Values estimated by a neural network for known or invented materials.

When amorphous Mg0.63B0.37O0.73N0.3 is calculated with ML-r2SCAN with HSE06's shift (remark: a learned potential made the glass; this method failed a lab check), the predicted E_g (Tauc) is 4.61 eV. When amorphous TiO2-Nb2O5-Ta2O5 (28.4 mol% Nb2O5 and 13.5 mol% Ta2O5, balance TiO2) is calculated with ML-r2SCAN with HSE06's shift (remark: a learned potential made the glass; this method failed a lab check), the predicted E_g (Tauc) is 4.13 eV. We ran ML-r2SCAN with HSE06's shift on amorphous In22Si7Se51S20 (remark: a learned potential made the glass; this method failed a lab check) and found that its predicted E_g (Tauc) is 1.65 eV. We ran ML-r2SCAN with HSE06's shift on amorphous Nb66Ge27Ti7 oxide (remark: a learned potential made the glass; this method failed a lab check) and found that its predicted E_g (Tauc) is 4.33 eV.